Estimates, from a fitted model

For each compound: ML-estimated fundamental band gap [eV]; ML-estimated characteristic Debye temperature [K]; ML-estimated thermal conductivity λ [W/(m K)]
BeSnAs₂, 1.2, 347, 11
CsTa0.98Nb0.02WO6, 3.5, 318, 1.8
Tm₀.₉Er₀.₁Cu₃Te₃, 0.31, 209, 1.0
Sb2Pt(SeO3)4, 2.8, 281, 3.4
K₁.₇Ag₀.₃Te, 2.5, 153, 1.0
BaLa₂ZnSe₅, 2.2, 230, 0.76
GaO₀.₀₆N₀.₉₄, 3.2, 610, 53
Cs3Mo3PO13, 3.1, 232, 1.2
YPd₀.₈Pt₀.₂Sb, 0.19, 281, 1.7
P₀.₈Bi₀.₂, 0.26, 250, 3.9
Li₁.₉₈Ba₀.₀₂CO₃, 7.4, 517, 2.8
Al2K2PtS6, 2.1, 230, 1.4
Cs2PbO2, 2.5, 134, 0.78
zinc metagermanate, 4.7, 491, 7.2
RbCd2BBr2O3 (R32), 4.7, 166, 1.6
Ba₂ScGaSe₅ (Cmc2₁), 2.0, 229, 0.8
Sc2MoO5, 1.3, 589, 6.3
Pb2Sr2Cu4O10, 1.3, 335, 2.2
Cd₂YInTe₅, 1.2, 167, 0.73
Sm₂SiY₂O₈, 5.7, 461, 2.1
CoSiN₂, 2.2, 699, 23
V0.9338Ni0.0812S2, 0.57, 325, 5.2
Sr₁.₆La₀.₄FeSbO₆, 2.1, 479, 3.2
Cs₀.₈₅Rb₀.₁₅Cl, 7.9, 165, 0.64
Cr₄Ge₀.₉₈Sn₀.₀₂Sr₄S₁₂, 1.4, 308, 1.0
SnS1.84Se0.16, 2.0, 231, 2.8
Rb5Na6(BO2)11, 5.6, 351, 1.6
Rb₂NaBiCl₆, 3.2, 179, 0.51
Ba₃Zr₃Ga₂O₁₂, 4.8, 456, 2.8
CdTeH₂O₅, 3.5, 343, 2.8
GaPdNO₂F₆, 3.0, 239, 1.3
BaBeH₄O₄ (I4₁/acd), 6.0, 370, 1.8